These calculated values have been blurred a little, so none is exact

With approximate HSE06, we obtain for a complex of a single Sr atom replacing Zr and Cl substituting for O at nearest-neighbour separation in m-ZrO2 (remark: Cl_O–Sr_Zr(+1) has rearranged away from the named sites; the host may rearrange around Cl_O–Sr_Zr(+1); the host may rearrange around Sr_Zr(0)) a binding energy for Cl_O(+1) + Sr_Zr(0) → Cl_O–Sr_Zr(+1) of 0.77 eV. Calculations on the Al_B-Mg_B complex in h-BN with approximate HSE06 (remark: Al_B–Mg_B(0) has rearranged away from the named sites) yield a complex binding energy for total charge 0 of 1 eV. Calculations on the Ta_Hf-N_i pair in monoclinic HfO2 with approximate HSE06 (remark: Ta_Hf–N_i can rearrange into a lower defect; N_i can rearrange into a lower defect) yield a charge-neutral pair binding energy of 2.76 eV. With approximate HSE06, we obtain for the first-neighbour pair formed by the La_Zr substitutional defect and the La-on-Hf substitution in Hf0.5Zr0.5O2 in hafnia's polar orthorhombic form, with Hf and Zr in alternate (001) planes a binding energy of the pair in charge state -2 of 0.1 eV. With approximate HSE06, we obtain for F on O's site next to Mg on Zn's site in InGaZnO4 in P2/m (an ordered alloy) a binding energy (positive if they attract) (Fermi level at the conduction band's bottom) of -0.08 eV. Calculations on a complex of substitutional lithium on the magnesium sublattice and substitutional scandium on the magnesium sublattice in rock-salt MgO with approximate HSE06 yield a binding energy evaluated at mid-gap of 0.99 eV. With approximate HSE06, we obtain for the O vacancy adjacent to substitutional Cl on the O site in alpha-Al2O3 in R-3c a pair binding energy for a Fermi level at mid-gap of 0.59 eV. With approximate HSE06, we obtain for the 1NN complex of an extra Cu atom between lattice sites with substitutional In on the Si site in diamond cubic Si a pair binding energy for a Fermi level at the conduction band's bottom of 0.48 eV. With approximate HSE06, we obtain for a complex of the H_i defect and a vacancy left by a missing O atom at nearest-neighbour separation in rutile SnO2 (remark: the atom fills the vacancy) a binding energy (positive if they attract) (between neutral defects) of 0.83 eV. With approximate HSE06, we obtain for Mg on Si's site next to interstitial Li in alpha-quartz SiO2 a binding energy (positive if they attract) (Mg_Si(-2) + Li_i(+1) → Mg_Si–Li_i(-1)) of 2.48 eV. Calculations on a nearest-neighbor pair of a vacant P site and a vacancy on the Ga site in zinc-blende GaP with approximate HSE06 (remark: v_Ga can rearrange into a lower defect; v_P can rearrange into a lower defect) yield an energy gain upon v_Ga(-1) + v_P(+1) → v_Ga–v_P(0) of 2.61 eV. With approximate HSE06, we obtain for the B_C-B_Si pair in β-SiC an association energy for B_C(-1) + B_Si(-1) → B_C–B_Si(-2) of 0.14 eV.